# Approximate values from a learned model for possibly hypothetical materials

Calculations on amorphous Ge87Ti13 oxide with an ML model of a learned potential yield a density of 3.21 g/cm³.

Calculations on amorphous Ta42Si36Ti22 oxide with an ML model of a learned potential yield a density of 4.53 g/cm³.

With an ML model of a learned potential, we obtain for amorphous As56Y19Sr19Ti6 oxynitride with 30% N a density of 4.45 g/cm³.

Calculations on a-S32As28Al21Ge19 with an ML model of a learned potential yield a density of 3.52 g/cm³.